At the ML-r²SCAN+rVV10 shifted to the HSE06 gap level, triclinic BaCHF2 [P-1] shows an E_onset (direct absorption, α = 10/μm) of 5.6 eV.
At the ML-r²SCAN+rVV10 shifted to the HSE06 gap level, orthorhombic BiORa4Sb [Cmcm] shows an E_onset (direct absorption, α = 10/μm) of 2.0 eV.
At the ML-r²SCAN+rVV10 shifted to the HSE06 gap level, monoclinic C13H10N4 [Cc] shows an E_onset (direct absorption, α = 10/μm) of 3.2 eV.
According to ML-r²SCAN+rVV10 shifted to the HSE06 gap, La3SbS6 [P21] has an E_onset (direct absorption, α = 10/μm) of 2.8 eV.
At the ML-r²SCAN+U shifted to the HSE06 gap level, HgNiO2 [C2/m] shows an E_onset (direct absorption, α = 10/μm) of 3.4 eV.
According to ML-r²SCAN+rVV10 shifted to the HSE06 gap, Tl2GeSe4 [P21/c] has an E_onset (direct absorption, α = 10/μm) of 2.5 eV.
According to ML-r²SCAN+rVV10 shifted to the HSE06 gap, triclinic C10H9ZnBrNS [P-1] has an E_onset (direct absorption, α = 10/μm) of 3.4 eV.
At the ML-r²SCAN+rVV10 shifted to the HSE06 gap level, triclinic H16NiO2S8Te12 [P-1] shows an E_onset (direct absorption, α = 10/μm) of 1.4 eV.
According to ML-r²SCAN shifted to the HSE06 gap, cubic Ga5O12Sb3 [Ia-3d] has an E_onset (direct absorption, α = 10/μm) of 4.5 eV.
At the ML-r²SCAN shifted to the HSE06 gap + SOC level, cubic IrMgNbZn [F-43m] shows an E_onset (direct absorption, α = 10/μm) of 1.3 eV.
At the ML-r²SCAN+rVV10 shifted to the HSE06 gap level, monoclinic AcF2I7Na8Se [Cm] shows an E_onset (direct absorption, α = 10/μm) of 4.9 eV.
According to ML-r²SCAN shifted to the HSE06 gap + SOC, tetragonal PPoRb5 [P4/mmm] has an E_onset (direct absorption, α = 10/μm) of 1.9 eV.
At the ML-r²SCAN+rVV10 shifted to the HSE06 gap level, CuC6O4N6H4 [C2/m] shows an E_onset (direct absorption, α = 10/μm) of 4.5 eV.
At the ML-r²SCAN shifted to the HSE06 gap level, triclinic BiNbO18V2W3 [P-1] shows an E_onset (direct absorption, α = 10/μm) of 3.9 eV.
According to ML-r²SCAN shifted to the HSE06 gap, trigonal Cs2O4PtRb2 [P-3m1] has an E_onset (direct absorption, α = 10/μm) of 2.1 eV.
According to ML-r²SCAN+U shifted to the HSE06 gap, triclinic Mn3O16P5Y [P1] has an E_onset (direct absorption, α = 10/μm) of 7.0 eV.
According to ML-r²SCAN shifted to the HSE06 gap, monoclinic F7NbRb3 [Cm] has an E_onset (direct absorption, α = 10/μm) of 7.7 eV.
According to ML-r²SCAN shifted to the HSE06 gap, monoclinic AgNa3Te6Zr2 [C2/m] has an E_onset (direct absorption, α = 10/μm) of 1.6 eV.
At the ML-r²SCAN shifted to the HSE06 gap level, Ba3Sn6F14 [Cmcm] shows an E_onset (direct absorption, α = 10/μm) of 3.2 eV.
According to ML-r²SCAN+rVV10 shifted to the HSE06 gap, MgCd8Zn23Te32 [P-42m] has an E_onset (direct absorption, α = 10/μm) of 3.1 eV.
At the ML-r²SCAN+rVV10 shifted to the HSE06 gap level, triclinic Ce2PRbS12ScZn [P1] shows an E_onset (direct absorption, α = 10/μm) of 2.4 eV.
At the ML-r²SCAN+U shifted to the HSE06 gap level, C20H28CoNa2O26 [P-1] shows an E_onset (direct absorption, α = 10/μm) of 4.3 eV.
According to ML-r²SCAN+rVV10 shifted to the HSE06 gap, monoclinic LaS4SiTl [P2_1/m] has an E_onset (direct absorption, α = 10/μm) of 4.1 eV.
At the ML-r²SCAN+rVV10 shifted to the HSE06 gap level, orthorhombic C2Cl5Li6SeTa [Cmc2_1] shows an E_onset (direct absorption, α = 10/μm) of 3.2 eV.